Every entry in this file is a machine-learned estimate of what the listed functional would return, not a calculated or measured result. Some random noise has been added.

Method: ML-predicted r2SCAN; property: interfacial segregation energy; structure: an extra Mo atom between lattice sites at the boundary between Ge(001) and a film of Eu (remark: an idealized interface); value: -3.9 eV.
The ML-predicted r2SCAN number for the bulk-to-interface segregation energy of the H_i defect at the buried interface of amorphous Zr0.9Al0.1O1.95-covered Si(001) (remark: an idealized interface; a learned potential made the glass) is about -0.5 eV.
Result for interstitial Ni and Al on the B sublattice side by side in bulk hexagonal BN, ML-predicted HSE06 level, binding energy (neutral pair relative to its separate neutral parts, positive if bound): 1.7 eV.
The ML-predicted r2SCAN+rVV10 data give the film-substrate work of separation (including relaxation, with the impurity remaining on the surface where it is more stable) for CuAu(101) deposited over S at a dose of 1.1e15 cm^-2 on TiSi2(010) (C49 structure) (remark: this method has passed no lab check, and failed one on pairs that react) as 0.77 J/m2.
If you need the relaxed work of adhesion for a film of Bi(0001) on ZrO2(101) (tetragonal zirconia structure) with 9.5 atoms/nm² of Mg at the interface (remark: this method failed a lab check: a work of adhesion's change between two substrates), ML-predicted r2SCAN+rVV10 gives about 0.66 J/m2.
The ML-predicted r2SCAN prediction for the interfacial work of separation (both surfaces relaxed, impurity retained by the one that binds it more strongly) of the interface between Fe(110) and MnP-type NiGe(011) containing Al at a coverage of 1/2 ML (remark: not checked against measurements) is 2.4 J/m2.
ML-predicted r2SCAN+rVV10 film-substrate work of separation (including relaxation, with the impurity remaining on the surface where it is more stable) for the Al(111)-on-MoSi2(001) (molybdenum disilicide structure) interface carrying 7.3e14 F atoms per square centimetre (remark: this method has passed no lab check, and failed one on pairs that react): 1.46 J/m2.
For a system consisting of one Hf atom in an interstitial position sitting between the LaGe film and the Si(110) surface (remark: an idealized interface), the ML-predicted r2SCAN interfacial segregation energy (energy at the preferred interface site, taking the semiconductor interior as zero) is -2.61 eV.
The entry for Zr(0001) on Ti-ended aluminium diboride-type TiB2(0001) with N at 1.08 monolayer coverage between them (remark: this method has passed no lab check, and failed one on pairs that react) records the ML-predicted r2SCAN+rVV10 work of separation (relaxed separated slabs minus the joined interface, per unit area, with the impurity on its preferred side) as 4.3 J/m².
At the ML-predicted r2SCAN level, the relaxed film-substrate work of separation for Os(0001) on Fe2P-type Pd2Si(11-21) with B at 0.62 monolayer coverage between them (remark: not checked against measurements) is 3.5 J/m².
Within ML-predicted r2SCAN, the dopant segregation energy (positive if the dopant prefers the semiconductor interior to every interface site) for P occupying one Si site at the Si(001) face beneath a layer of amorphous TaYO4 (remark: an idealized interface; a learned potential made the glass) comes to -0.59 eV.
The value we adopt for the ML-predicted HSE06 binding energy (cost of moving the two defects far apart, all species neutral) of N at a site normally held by O paired with substitutional Ge on the Zr site at nearest-neighbour distance in HfZrO4 is 0.3 eV.
ML-predicted HSE06 | the C-on-O substitution adjacent to a single Au interstitial in hexagonal La2O3 | pair binding energy (energy of the isolated neutral defects minus that of the neutral pair) | about 2.3 eV
ML-predicted HSE06 predicts the neutral complex binding energy for interstitial Pd in the first coordination shell of a vacant O site in monoclinic HfO2 to be 2.7 eV.
Next is the nearest-neighbour configuration of interstitial Al and the Be_Ge substitutional defect in rutile GeO2, where ML-predicted HSE06 puts the binding energy (energy released when two neutral defects form a neutral pair) at about 6.35 eV.
According to ML-predicted r2SCAN, the segregation energy (dopant energy at the best interface site minus that inside the semiconductor) for a substitutional N atom located at the Ge(001)/MgGa2 boundary (remark: an idealized interface) equals -2.99 eV.
Result for Be on the Ge sublattice at the boundary between Ge(001) and a film of Ru (remark: an idealized interface), ML-predicted r2SCAN level, segregation energy: -1.09 eV.
For a complex of a single Ba atom replacing Si and a single Re atom replacing Si at nearest-neighbour separation in silicon, the pair binding energy (energy of the isolated neutral defects minus that of the neutral pair) expected from ML-predicted HSE06 is 2.32 eV.
